Predictions of a model fitted to DFT for known or invented materials (not first-principles results)

## AgF6Sr2 (Cmce)
ML-r²SCAN shifted to the HSE06 gap results
n at 589 nm: 1.54

## Cs2HAl3F12 (R-3m)
ML-r²SCAN shifted to the HSE06 gap results
n at 589 nm: 1.41

## CeYLuCdIn2Cl12 (P-1)
ML-r²SCAN+rVV10 shifted to the HSE06 gap results
n at 589 nm: 1.88

## AuGaH5 (C2/c)
ML-r²SCAN+rVV10 shifted to the HSE06 gap results
n at 589 nm: 2.42

## Cs2O4TlY (I-4)
ML-r²SCAN shifted to the HSE06 gap results
n at 589 nm: 1.96

## B7Co3IO13 (P21212)
ML-r²SCAN+U shifted to the HSE06 gap results
n at 589 nm: 1.84

## As2Ca4S (I-42d)
ML-r²SCAN shifted to the HSE06 gap results
n at 589 nm: 3.06

## F6Fr2NaSc (Fm-3m)
ML-r²SCAN shifted to the HSE06 gap results
n at 589 nm: 1.56

## CaSiF6 (Fm-3m)
ML-r²SCAN shifted to the HSE06 gap + spin-orbit coupling results
n at 589 nm: 1.340

## Al2CoLa6NiSe14 (Cm)
ML-r²SCAN shifted to the HSE06 gap results
n at 589 nm: 2.83

## HfPbSe4Tl2 (C2/c)
ML-r²SCAN+rVV10 shifted to the HSE06 gap results
n at 589 nm: 3.91

## Hf2O3S (P4/nmm)
an ML model of an independent-particle absorption spectrum (r²SCAN, shifted to HSE06's gap) results
n at 589 nm: 2.59